crystal & space group & functional & CBM effective mass [m_e] \\
\hline
NaTlB$_{2}$Cl$_{8}$ & R-3, no. 148 & ML-r2SCAN+rVV10 & 1.70 \\
PH8C7N & P21/c & ML-r2SCAN+rVV10 & 3.6 \\
La$_{7}$AlTcSeBr$_{13}$ & P6$_{3}$/mmc, no. 194 & ML-r2SCAN+rVV10 & 4.8 \\
KCaWReO$_{8}$ & P2/c, no. 13 & ML-r²SCAN & 6.6 \\
TaMn$_{2}$FeS$_{3}$O$_{3}$ & R3, no. 146 & ML-r2SCAN+U & 7.0 \\
Cs$_{2}$PdBr$_{2}$Cl$_{2}$ & Cmmm, no. 65 & ML-r2SCAN+rVV10 & 1.11 \\
Ca$_{9}$AlIn$_{4}$Ga$_{3}$O$_{21}$ & Imma, no. 74 & ML-r²SCAN & 0.39 \\
Ca$_{9}$H$_{10}$ClN$_{3}$O & P-1, no. 2 & ML-r2SCAN+rVV10 & 1.72 \\